Estimated by a model fitted to DFT

crystal; case; theory; binding energy of the pair in charge state +4 [eV]
bixbyite Y2O3; one Mn atom in place of a host Y atom immediately neighbouring an extra Y atom between lattice sites; estimated HSE06; -0.08